Formula	Space group	System	Theory	Remark	Result
GdO$_{4}$Ta	No. 14	pair of Gd_Ta and Ta_Gd antisite defects, charge: 0	ML-r²SCAN	-	defect formation energy E$_{form}$ of a closely spaced antisite pair 2.37 eV
AgGaSb$_{4}$Ti$_{2}$	No. 31	-	ML-r²SCAN	-	direction-averaged coefficient of linear thermal expansion (CLTE) at 300 K 10.2 ×10⁻⁶ K⁻¹
AcIn$_{2}$Sb$_{2}$	No. 129	(100) face	an ML model of the study of adsorption in HSE06+D4 (starting from r2SCAN's structures)	-	sulfur adsorption energy E$_{ads}$ at the HSE06-D4 level -1.46 eV
ZrNi on Ge(111)	-	-	ML-r²SCAN	-	interfacial energy -0.27 J/m²
Hg2CdTe2S	Cmc21	-	ML-HSE06+D3	-	enthalpy of formation -0.30 eV/atom
O$_{8}$SrV$_{2}$Zr	No. 12	(010) face, from the bulk band edges	ML-r²SCAN	-	ionization potential 8.17 eV
Ag$_{7}$F$_{31}$Zr$_{6}$	No. 148	-	ML-TASK	-	estimated energy band gap 4.59 eV
AlGaAs$_{2}$ (001) [zincblende (100)] on a TeO$_{3}$ (01-12) substrate	-	-	ML-r2SCAN+rVV10	this method failed a lab check	interfacial work of separation 2.93 J/m²
amorphous SiO$_{2}$/HfO$_{2}$ interface modified by an oxide layer of 75 at.% Ga and 25 at.% V on a cation basis	-	-	ML-r²SCAN	a learned potential made the glass; this method failed a lab check; the HfO2 is largely crystalline	V$_{t}$ shift 0.076 V
Al (111)/Co-ended FeSi-type CoSi (111)	-	-	ML-r2SCAN+rVV10	this method failed a lab check	interfacial work of separation 2.78 J/m²
single-layer PdS$_{2}$/ZrN (100) interface	-	-	ML-r2SCAN+rVV10 with HSE06 band edges	this method failed a lab check	electron injection barrier 0.86 eV
Te$_{2}$YZr	No. 164	-	ML-r2SCAN+rVV10	-	enthalpy of formation -1.23 eV/atom
Si0.21875Ge0.78125/Si0.625Ge0.375 on Si0.75Ge0.25(001)	-	-	ML-HSE06 with spin–orbit coupling	this method failed a lab check	valence band step from Si$_{0.625}$Ge$_{0.375}$ to Si$_{0.21875}$Ge$_{0.78125}$ 0.43 eV
Ag$_{3}$Ga$_{2}$Mg	No. 155	-	ML-r²SCAN	-	shear modulus G 28.6 GPa
single-layer PbI$_{2}$/Pd (100) interface	-	-	ML-r2SCAN+rVV10	-	unrelaxed work of separation W$_{sep}$ 1.61 J/m²
a-Si$_{0.67}$Mg$_{0.33}$O$_{1.55}$N$_{0.08}$	-	-	ML-HSE06	a learned potential made the glass	estimated band gap E$_{g}$ including band-tail states 4.95 eV
BiCr$_{7}$O$_{32}$Zr$_{8}$	No. 35	-	ML-HSE06	-	estimated energy band gap 1.05 eV
Si	No. 63	P on a lattice site	an ML model of the study of a defect (r2SCAN, against HSE06's band edges)	further charges may be stable	E$_{f}$(defect) at E$_{F}$ = (E$_{V}$ + E$_{C}$)/2 for the most favorable chemical potentials 0.25 eV
amorphous Ca84Mg16 oxynitride with 20% N	-	-	ML-r2SCAN+rVV10	a learned potential made the glass	density (d) 2.86 g cm⁻³
Al$_{3}$Au$_{9}$GeRh$_{4}$Te$_{3}$	No. 2	-	ML-r2SCAN+rVV10	without LO-TO splitting	highest phonon wavenumber at q = 0 (without LO–TO splitting) 321 cm^-1
Br$_{3}$EuSbYb$_{2}$	No. 123	-	ML-r2SCAN+rVV10	-	enthalpy of formation -1.90 eV/atom
GeSe$_{4}$Ti	No. 36	-	ML-r2SCAN+rVV10	-	electron effective mass 0.74 m_0
B$_{6}$Ba$_{2}$CaIr$_{3}$O$_{18}$	No. 2	(111) face, from the bulk band edges	ML-r²SCAN	-	ionization potential 4.99 eV
NaInCr2O8	P2/c	Na and In on each other's sites, charge: 0	ML-r²SCAN	-	defect formation energy E$_{form}$ of a closely spaced antisite pair 1.17 eV
As$_{3}$GeSi$_{2}$	No. 12	substitutional N on the As site, under the most favorable growth conditions for the defect	ML-r2SCAN+rVV10 with HSE06 band edges	further charges may be stable	formation energy (E$_{F}$ = E$_{g}$/2) 1.98 eV
Cu$_{3}$O$_{4}$S$_{4}$Y$_{4}$	No. 121	(110) face	ML-r²SCAN	-	work function Φ 4.59 eV
Mg3Cu4	Cmmm	(010) surface	ML-r²SCAN	-	O adsorption energy (r2SCAN) -1.32 eV
monolayer GaS on Ta(100)	-	-	ML-r2SCAN+rVV10 with HSE06 band edges	this method failed a lab check	electron injection barrier 1.75 eV
AlGa$_{2}$P$_{3}$	No. 36	pair of Ga_Al and Al_Ga antisite defects, charge: 0	ML-r²SCAN	-	defect formation energy E$_{form}$ of a closely spaced antisite pair 0.02 eV
Al$_{4}$La$_{3}$	No. 148	(21-34) face	ML-PBEsol	-	surface formation energy 1.02 J/m²
AlMg$_{2}$RhY$_{4}$	No. 166	(01-18) face	ML-r²SCAN	-	surface formation energy 1.07 J/m²
BaCl$_{2}$ (001) contacted by NbAs (001)	-	-	ML-r2SCAN+rVV10 with HSE06 band edges	this method failed a lab check	electron injection barrier 1.31 eV